Surrogate-model predictions

## I41/amd LuPO4(100) on F-43m BP(110)
ML-predicted r2SCAN+rVV10 results
work of separation (WoS): 0.4 J/m2

## Cr3Si (110)/MnIr (110)
ML-predicted r2SCAN+rVV10 results
work of separation (WoS): 5.1 J/m2

## La2O2S (01-11)/AgAlS2 (110)
ML-predicted r2SCAN+rVV10 results
work of separation (WoS): 0.7 J/m2

## SrMg (110)/Mo2N (001)
ML-predicted r2SCAN+rVV10 results
work of separation (WoS): 2.1 J/m2

## YZn (100)/LaN (100)
ML-predicted r2SCAN+rVV10 results
remark: this method failed a lab check: work of separation
work of separation (WoS): 1.6 J/m2

## RuAl (111)/WS2 (0001)
ML-predicted r2SCAN+rVV10 results
remark: this method failed a lab check: work of separation
work of separation (WoS): 1.4 J/m2

## P-6m2 NbN(10-10) on Fd-3m Ge(111)
ML-predicted r2SCAN+rVV10 results
remark: this method failed a lab check: work of separation
work of separation (WoS): 1.4 J/m2

## P-6m2 WC(10-11) on Cmce LaOS(110)
ML-predicted r2SCAN+rVV10 results
remark: this method failed a lab check: work of separation
work of separation (WoS): 2.4 J/m2

## Pmmn RuB2(100) on I4/mmm In(001)
ML-predicted r2SCAN+rVV10 results
work of separation (WoS): 2 J/m2

## Rh (111)/RhF3 (01-12)
ML-predicted r2SCAN+rVV10 results
remark: this method failed a lab check: work of separation
work of separation (WoS): 1.5 J/m2

## Immm V3B4(001) on I4/mcm Co2B(101)
ML-predicted r2SCAN+rVV10 results
work of separation (WoS): 4.8 J/m2

## Ba3GeO (010)/GdAlO3 (001)
ML-predicted r2SCAN+rVV10 results
work of separation (WoS): 0.9 J/m2